Crystal, Functional, Remark, Tensile modulus [GPa]
a-BiSiTe (atomic ratio Bi:Si:Te = 12:65:23), ML-r2SCAN+rVV10, a learned potential made the glass, 50.8
amorphous Y60Mo22Al13Si5 oxide, ML-r2SCAN+rVV10, a learned potential made the glass, 100
NiLaHf metallic glass (atomic ratio Ni:La:Hf = 76:15:9), ML-DFT (r2SCAN), a learned potential made the glass; the modulus is about 15% above a fully relaxed glass's, 82
a-Ti26.5Nb5.8O67.6, ML-r2SCAN+rVV10, a learned potential made the glass, 113